Task: estimate the ML-r²SCAN+rVV10 result for InGeSe3 (2L) (remark: this method failed a lab check).
Answer: interfacial work of separation 0.26 J/m2

Q: What does ML-r²SCAN+rVV10 give for LuS3 (2L) (remark: this method failed a lab check)?
A: The interfacial work of separation is 0.35 J/m2.